Al₂GaBSb₃N (I4̄, #82) | ML-r2SCAN+rVV10 | bulk elastic modulus 77 GPa
amorphous indium tin tungsten silicon oxide (In₀.₅₆Sn₀.₃W₀.₀₇Si₀.₀₇O₁.₇₉) | ML-r2SCAN+rVV10 (remark: a learned potential made the glass) | energy of formation -1.9 eV/atom
hcp tungsten, dilute-limit Ag incorporation | ML-r2SCAN | enthalpy of dissolution of the solute from its elemental form 2.6 eV
Hf₅Po₄ (I4/m, #87) | ML-PBEsol | electron-phonon resistivity at 300 K 78 μΩ cm
Sr₂CuCaO₄ (P4/mmm, #123) | ML-r2SCAN | effective mass of electrons 1.2 m₀
In₂TeMo₃S₄ (P1, #1), V(S)×, S-rich chemical potentials | ML-r2SCAN+rVV10 | formation enthalpy 3.1 eV
Fe₂Pd₃ (I4/mmm, #139) | ML-r2SCAN (remark: without LO-TO splitting) | ω_max(Γ) 241 1/cm
Sr₃Ca₃Zn₂P₄ (P1̄, #2) | ML-r2SCAN | plasma energy 0.8 eV
Ru₂P₂S (P2₁, #4) | ML-r2SCAN+rVV10 | formation energy per atom -0.6 eV/atom
SmVO4 (I41/a), (105) surface | ML-RPBE | DFT (RPBE) adsorption energy for H* -0.2 eV
Al₀.₀₆₂₅Ga₀.₉₃₇₅N/Cd₀.₂₅Zn₀.₇₅O interface, coherently strained to (101̄0)-oriented In₀.₁₂₅Al₀.₈₇₅N | ML-HSE06 with spin–orbit coupling (remark: this method failed a lab check) | valence band offset Ev(Al₀.₀₆₂₅Ga₀.₉₃₇₅N) − Ev(Cd₀.₂₅Zn₀.₇₅O) -0.3 eV
TaNbO₄ (I4₁, #80), (1 0 0)-oriented surface | ML-r2SCAN | γ_surf 1.2 J/m^2
SrLaZrTe₂F₁₇ (C2/m, #12) | ML-r2SCAN | ε∞ 2.5
amorphous hafnium titanium lanthanum oxide (Hf₀.₄₉Ti₀.₂₈La₀.₂₃O₁.₈₈₅) | ML-r2SCAN with HSE06's shift (remark: a learned potential made the glass; this method failed a lab check) | estimated Tauc optical gap 4.5 eV
Ba₄V₃Bi₃Se₁₄S₂ (C2/m, #12), Vac(V)×, V-rich chemical potentials | ML-r2SCAN+rVV10 | formation enthalpy 4.6 eV
V₂O₃(SeO₃)₂ (P2₁/c, #14), Mo(V) | ML-r2SCAN+rVV10 with HSE06 band edges (remark: further charges may be stable) | ε(+1/0) − Ev 2.4 eV
amorphous Hf₂₈.₆La₆.₇O₅₉.₅N₅.₂ | ML-r2SCAN+rVV10 (remark: a learned potential made the glass) | energy of formation -3.6 eV/atom
ZnNi (Pnma, #62), (1 0 2)-oriented surface | ML-r2SCAN | electron work function 4.6 eV
monoclinic sodium hexafluoroscandate, S(F) | ML-r2SCAN with HSE06 band edges (remark: further charges may be stable) | ε(0/-1) − Ev 5.0 eV
Ca2N on c-BN(001) | ML-r2SCAN with HSE06 band edges (remark: this method failed a lab check) | n-type SBH 2.9 eV
InP(001) with a Ta₂AlC overlayer | ML-r2SCAN with HSE06 band edges (remark: this method failed a lab check) | n-type SBH 0.2 eV
YPSe₄ (I4₁/acd, #142) | ML-r2SCAN | shear modulus 19 GPa
amorphous Ge-Te-S-Se (30 at.% Te, 19 at.% S and 15 at.% Se, balance Ge) | ML-r2SCAN with HSE06's shift (remark: a learned potential made the glass; this method failed a lab check) | estimated Tauc optical gap 0.9 eV
amorphous Si₀.₅₁₅N₀.₄₈₅:H (3 at.% H, density 2.860 g/cm³) | ML-r2SCAN+rVV10 (remark: a learned potential made the glass) | energy of formation -0.8 eV/atom
amorphous Hf₁₄.₇Si₁₂.₆Zr₈.₆O₄₈.₇N₁₅.₄ | ML-r2SCAN+rVV10 (remark: a learned potential made the glass) | Young's modulus 132 GPa
K2Zr3Ni9P7 (P-6) | ML-r2SCAN+rVV10 | formation energy per atom -0.9 eV/atom
CaY₂Se₂F₄ (P1̄, #2) | ML-r2SCAN (remark: without LO-TO splitting) | ω_max(Γ) 432 1/cm
ZnSe(001) with a ScGa₃ overlayer | ML-r2SCAN | interface energy -0.3 J/m^2
In₇GeIrO₈ (F4̄3m, #216), V(Ge), at the allowed chemical potentials that minimize its formation energy | ML-r2SCAN with HSE06 band edges (remark: further charges may be stable) | formation energy with the Fermi level at midgap 5.3 eV
Gd2Zr2GeAs3C2 (P-6) | ML-r2SCAN+rVV10 | bulk elastic modulus 114 GPa
amorphous tantalum magnesium oxide (Ta₀.₇₃Mg₀.₂₇O₂.₀₉₅) | ML-r2SCAN+rVV10 (remark: a learned potential made the glass) | density 7.1 g/cc
NbAl3 on O-terminated diamond(111) | ML-r2SCAN with HSE06 band edges (remark: this method failed a lab check) | n-type SBH 3.0 eV